Estimates for ideal, clean interfaces

Within estimated r²SCAN+rVV10, fcc Ag (100) on tetragonal TaMoN (001) is found to have a work of separation of 1.6 J/m².
tetragonal NbP (101) on β′-TaRu (101) was studied in estimated r²SCAN+rVV10, where its work of separation equals 4 J/m².
cubic TiRu (110) on fcc Pb (111) was studied in estimated r²SCAN+rVV10, where its work of separation equals 2.4 J/m².
Within estimated r²SCAN+rVV10, tetragonal FePt (101) on orthorhombic CaTi2O4 (021) is found to have a work of separation of 3.4 J/m².
P42/mnm IrO2(101) on P6/mmm SrPd5(0001) was studied in estimated r²SCAN+rVV10, where its work of separation equals 2.7 J/m².
Within estimated r²SCAN+rVV10, Fe2P-structured Pd2Si (10−11) covered by Y (0001) (remark: this method has passed no lab check, and failed one on pairs that react) is found to have a work of separation of 3.3 J/m².
Pm-3n Mo3Ge(100) on Fm-3m HfN(100) was studied in estimated r²SCAN+rVV10, where its work of separation equals 3 J/m².
cubic Ge (110) on monoclinic BiScO3 (010) was studied in estimated r²SCAN+rVV10, where its work of separation equals 1.3 J/m².
trigonal TiSe2 (0001) on D0a TaNi3 (010) was studied in estimated r²SCAN+rVV10, where its work of separation equals 2.1 J/m².
Within estimated r²SCAN+rVV10, hexagonal Tm (0001) on α-Cr2O3 (01-12) (remark: this method failed a lab check: work of separation) is found to have a work of separation of 3.5 J/m².
trigonal Sc2C (0001) on cubic V3Ge (111) was studied in estimated r²SCAN+rVV10, where its work of separation equals 3 J/m².
orthorhombic V3B4 (110) on hexagonal Ru (10-10) was studied in estimated r²SCAN+rVV10, where its work of separation equals 5.2 J/m².